Formula  Symmetry  Method  ω_p,max [eV]
NbV6Ga2Ge6B2  P4mm  ML-r2SCAN meta-GGA  2.57